formula	symmetry	functional	spin splitting of the conduction band [meV]
orthorhombic CaZr$_4$N$_6$	Cmcm	ML-r²SCAN with spin–orbit coupling	0.0
monoclinic KCrIn$_2$Cl$_6$	P2$_1$/c	ML-r²SCAN with spin–orbit coupling	0.0
K3NaCa2Sn2	F-43m	ML-r²SCAN with spin–orbit coupling	0.0
tetragonal AgScGeTe$_4$	I$\bar{4}$	ML-r²SCAN with spin–orbit coupling	0.3
monoclinic K$_3$IF$_2$	Cc	ML-r²SCAN with spin–orbit coupling	0.0
triclinic CrAgH$_8$Pb$_{12}$N$_3$O$_3$	P$\bar{1}$	ML-r²SCAN with spin–orbit coupling	0.0
monoclinic Na$_2$Pd(NO$_3$)$_4$	P2$_1$/c	ML-r²SCAN with spin–orbit coupling	0.0
rhombohedral KBe$_2$(BO$_3$)F$_2$	R32	ML-r²SCAN with spin–orbit coupling	0.0
trigonal ThP$_2$O$_6$Cl$_2$	P$\bar{3}$m1	ML-r²SCAN with spin–orbit coupling	0.0
trigonal Cd$_4$Nb$_2$O$_9$	P$\bar{3}$m1	ML-r²SCAN with spin–orbit coupling	0.0
monoclinic Ba$_6$Mg$_2$Si$_3$Sn$_9$O$_{32}$	C2/m	ML-r²SCAN with spin–orbit coupling	0.0
Fe2Ti2O7	C2/m	ML-r²SCAN with spin–orbit coupling	0.0
orthorhombic Rb$_2$FeP$_2$	Cmcm	ML-r²SCAN with spin–orbit coupling	0.0
Ga2WN4	R-3	ML-r²SCAN with spin–orbit coupling	0.0
orthorhombic Pd$_2$TlF$_{11}$	Ibam	ML-r²SCAN with spin–orbit coupling	0.0
monoclinic Pb$_3$(IO$_3$)$_2$Cl$_4$	C2/c	ML-r²SCAN with spin–orbit coupling	0.0
trigonal BaInCsF$_6$	P312	ML-r²SCAN with spin–orbit coupling	0.0
orthorhombic Ca$_2$GeSiN$_4$	Pmn2$_1$	ML-r²SCAN with spin–orbit coupling	0.0
orthorhombic AgBTe$_2$	Pna2$_1$	ML-r²SCAN with spin–orbit coupling	0.8
monoclinic HgBeO$_2$	Cm	ML-r²SCAN with spin–orbit coupling	0.5
trigonal CaVSbO$_6$	P$\bar{3}$1c	ML-r²SCAN with spin–orbit coupling	0.0
C11H17N3Te4S	P-1	ML-r²SCAN with spin–orbit coupling	0.0
triclinic Si$_{13}$H$_3$BBr$_6$F$_2$N$_2$S	P$\bar{1}$	ML-r²SCAN with spin–orbit coupling	0.0
triclinic Si$_{16}$H$_{32}$N$_4$O$_8$S$_2$	P$\bar{1}$	ML-r²SCAN with spin–orbit coupling	0.0